According to ML-RPBE, the Ca1 La1 Mg14(0001) surface [P-6m2] has a DFT-RPBE adsorption energy E_ads of O of -2.20 eV.

According to ML-BEEF-vdW, on RPBE's structures, the Al1 Ga3 Se6(1 0 0) surface [P2/m] has an adsorption energy ΔE_H calculated with the BEEF-vdW functional of 1.13 eV.

According to an ML model of the study of adsorption in HSE06+D4 (starting from r²SCAN's structures), the Al3 Au2 La1(1 1 -3) surface [C2/m] has a HSE06+D4 adsorption energy of oxygen of -2.22 eV.

According to ML-RPBE, the Mg3 N5 O8 P3 Sr1 Ta2(1 3 1) surface [P-1] has a CO adsorption energy (RPBE) of -0.78 eV.

According to ML-RPBE, the Al5 Au7 La1(1 0 0) surface [Imm2] has a DFT-RPBE adsorption energy E_ads of Cl of -1.48 eV.

According to ML-BEEF-vdW, on RPBE's structures, the Ag1 Ba6 P2(11-21) surface [P-31m] has an adsorption energy ΔE_H calculated with the BEEF-vdW functional of -0.57 eV.

At the ML model of the study of adsorption in HSE06 (starting from r²SCAN's structures) level, the Fe1 Pt3(1 0 1) surface [P4/mbm] shows an energy of hydrogen adsorption with the Heyd–Scuseria–Ernzerhof (HSE06) functional of -0.62 eV.

At the ML-BEEF-vdW, on RPBE's structures level, the Mg17 Rh1 Zn6(1 0 1) surface [Immm] shows a BEEF-vdW-computed energy of adsorption for HCOO of -2.84 eV.